Surrogate-model predictions

crystal, system, theory, pair binding energy (Se_O(+2) + Zn_Y(-1) → Se_O–Zn_Y(+1)) [eV]
bixbyite Y2O3, Zn on the Y sublattice with Se occupying one O site as its nearest neighbour, ML-HSE06, 2.23